The following values are all machine-learning estimates of the named functional's results, rather than calculations or measurements. Some random noise has been added.

Estimated neutral complex binding energy for a single F atom replacing O immediately neighbouring the Li_i defect in rutile GeO2 (ML-estimated HSE06): 0.4 eV.
Note that the ML-estimated HSE06 neutral binding energy (referenced to the two isolated neutral defects, positive if pairing is favoured) for Ag at an interstitial site paired with an extra Pd atom between lattice sites at nearest-neighbour distance in 3C-SiC is 2.4 eV.
The ML-estimated HSE06 result for the pair binding energy (neutral charge states, negative if unbound) of the Bi-on-Se substitution adjacent to Cl at a site normally held by Se in monolayer MoSe2 is about 1.4 eV.
The ML-estimated HSE06 data give the neutral binding energy (referenced to the two isolated neutral defects, positive if pairing is favoured) for ZnO with the Cl interstitial sitting right next to La substituting for Zn as about 2.47 eV.
The value we adopt for the ML-estimated HSE06 binding energy (neutral pair relative to its separate neutral parts, positive if bound) of polar orthorhombic HfO2 with the Br_O substitutional defect sitting right next to Mg occupying one Hf site is about 6.1 eV.
Evaluating the binding energy (cost of moving the two defects far apart, all species neutral) for one Na atom in place of a host Ga atom paired with the O interstitial at nearest-neighbour distance in GaSb (F-43m) with ML-estimated HSE06 gives about 1.2 eV.
The ML-estimated HSE06 value of the pair binding energy for a pair of adjacent defects in bulk 2H-WSe2 comprising an extra vanadium atom between lattice sites and the As_Se substitutional defect (remark: all defects neutral) is 1.48 eV.
In this work, the pair dissociation energy (energy needed to split the neutral pair into isolated neutral defects) for the first-neighbour pair formed by Ca on the Sc sublattice and the Mo interstitial in bixbyite Sc2O3 at the ML-estimated HSE06 level is about 4.7 eV.
Result for Ga substituting for Al and the Hf interstitial on neighbouring sites in Al2O3 (C2/m), ML-estimated HSE06 level, neutral-pair binding energy (positive when the pair is more stable than its separate neutral parts): 3.0 eV.
For Fe at an interstitial site as a nearest neighbour of Mn occupying one Ga site in crystalline InGaZnO4, with Ga and Zn ordered in rows, we find the ML-estimated HSE06 pair dissociation energy (energy needed to split the neutral pair into isolated neutral defects) to be about 0.50 eV.
The ML-estimated HSE06 data give the binding energy (drop in energy from two distant neutral defects to one neutral pair) for substitutional Te on the O site with Zn at a site normally held by Ce as its nearest neighbour in fluorite CeO2 as about 4.33 eV.
The ML-estimated HSE06 number for the complex binding energy (sum of the two neutral formation energies minus that of the neutral pair) of an extra Fe atom between lattice sites paired with P on the C sublattice at nearest-neighbour distance in 3C-SiC is 1.11 eV.
